Approximate values from a learned model for known or invented materials

La2O2Te(101) [I4/mmm] on top of MoSe2(0001) [P63/mmc] / ML-r2SCAN+rVV10 (remark: this method failed a lab check) / work of separation W_sep: 0.4 J/m2
CuBSeO (Cc), O on B's site / ML-HSE06 hybrid DFT (remark: further charges may be stable) / acceptor ionization energy (0/-1): 0.4 eV
TiB2 on InGaAs2(110) / ML-r2SCAN meta-GGA / interface energy per unit area: 2.2 J/m2
Ba2CaWN4 (Pmmn, no. 59) / ML-r2SCAN meta-GGA / estimated electronic band gap: 2.0 eV